Ge2SiS4 in Fd-3m by ML-r2SCAN+rVV10 -> elastic shear modulus 28.8 GPa
calcium tantalum oxide (Ca5Ta6O20) in No. 2 by ML-r2SCAN+rVV10 -> elastic shear modulus 74 GPa
V2(RaF4)F6 in No. 1 by ML-r2SCAN+U+rVV10 -> elastic shear modulus 16.1 GPa
Fr4Cs6Sn5Te15 in Ama2 by ML-r2SCAN+rVV10 -> elastic shear modulus 5.7 GPa
La6Al6Ga2Mo5Ru5 in No. 71 by ML-r2SCAN -> elastic shear modulus 41.5 GPa
potassium lithium gallium arsenide (K2LiGaAs2) in No. 64 by ML-r2SCAN+rVV10 -> elastic shear modulus 20.9 GPa
intermetallic Sr2Al5Ti5 in No. 47 by ML-r2SCAN -> elastic shear modulus 51 GPa
IrPd12Pt12Cu7 in P4/mmm by ML-r2SCAN -> elastic shear modulus 68 GPa